Neural-network predictions for known or invented materials:

Within ML-r2SCAN with HSE06 band edges, nitrogen on the sulfur site in Cu4Na2S3 (C2/m) (remark: further charges may be stable) is found to have a trap level Et − Ev (0/−) of 0.07 eV.
Within ML-DD-RSH-CAM, a sulfur vacancy in Al2SrS4 (P2_1/c) (remark: further charges may be stable) is found to have a trap level Et − Ev (0/−) of 4.50 eV.
F on O's site in LiC2O2 (C2/m) was studied in ML-r2SCAN with HSE06 band edges (remark: further charges may be stable), where its trap level Et − Ev (0/−) equals 2.41 eV.
Fluorine on the oxygen site in B6O (R-3m) was studied in ML-HSE06 (remark: further charges may be stable), where its trap level Et − Ev (0/−) equals 2.76 eV.
Within ML-HSE06, nitrogen on the oxygen site in AgNa3O2 (Ibam) (remark: further charges may be stable) is found to have a trap level Et − Ev (0/−) of 1.58 eV.
Within ML-r2SCAN+rVV10 with HSE06 band edges, silicon on the antimony site in Ga4CdSb4Se (R3m) (remark: further charges may be stable) is found to have a trap level Et − Ev (0/−) of 0.02 eV.
Phosphorus on the sulfur site in GaMg2AgS4 (I-42m) was studied in ML-r2SCAN with HSE06 band edges (remark: further charges may be stable), where its trap level Et − Ev (0/−) equals 1.59 eV.
Within ML-HSE06, carbon on the phosphorus site in CdP2 (P4_32_12) (remark: further charges may be stable) is found to have a trap level Et − Ev (0/−) of 0.58 eV.